Neural-network predictions for known or invented materials (not first-principles results)

ML-r2SCAN predicts that TiTeCl [P42/mmc] has an imaginary part of the interband dielectric function at 2 eV of 6.8.

ML-r2SCAN predicts that Pt4Mg5Y9 [P4/mmm] has an imaginary part of the interband dielectric function at 2 eV of 14.2.

ML-r2SCAN predicts that Sr3Ga3Ge2Te3Mo3 [I-42m] has an imaginary part of the interband dielectric function at 2 eV of 14.3.

ML-r2SCAN predicts that Ti2PdHf2 [C2/c] has an imaginary part of the interband dielectric function at 2 eV of 22.5.

ML-r2SCAN+rVV10 predicts that BiSn2 [P4/nmm] has an imaginary part of the interband dielectric function at 2 eV of 21.4.

ML-r2SCAN gives In7Ir3Sr [R-3c] an imaginary part of the interband dielectric function at 2 eV of 14.7.

ML-r2SCAN predicts that ZnPd2ScCa [I-4m2] has an imaginary part of the interband dielectric function at 2 eV of 11.8.

ML-r2SCAN predicts that Sr2Cl4SnAs3 [P-4m2] has an imaginary part of the interband dielectric function at 2 eV of 4.59.

ML-r2SCAN predicts that Ga3RhZr2 [P-421m] has an imaginary part of the interband dielectric function at 2 eV of 20.6.

ML-r2SCAN predicts that Pd3Mg12Lu6Y2Sr [R-3m] has an imaginary part of the interband dielectric function at 2 eV of 13.6.

ML-r2SCAN predicts that Ag2Zn3La [P6/mmm] has an imaginary part of the interband dielectric function at 2 eV of 15.5.

ML-r2SCAN gives Mg2Mn2AgPt2Au [I4/m] an imaginary part of the interband dielectric function at 2 eV of 13.4.

ML-r2SCAN+rVV10 gives La4BaSb5 [Immm] an imaginary part of the interband dielectric function at 2 eV of 7.0.

ML-r2SCAN predicts that Ca2ScIn3IrPt [I4mm] has an imaginary part of the interband dielectric function at 2 eV of 15.0.

ML-r2SCAN gives RhPdIn4Zn [C2/m] an imaginary part of the interband dielectric function at 2 eV of 17.6.

ML-r2SCAN gives ZnMn2S4 [Fd-3m] an imaginary part of the interband dielectric function at 2 eV of 2.86.